Estimated by a model fitted to DFT

Compound, Space group, Case, Functional, Remark, Result
In2O3, -, "0 state of Pt_i, bixbyite", estimated r2SCAN, -, migration enthalpy 1.39 eV
monoclinic HfO2, P21/c, N_O substitutional defect directly beside Fe occupying one Hf site, estimated HSE06, shallow levels aren't counted, depth of the -1/-2 level below the CBM 3.38 eV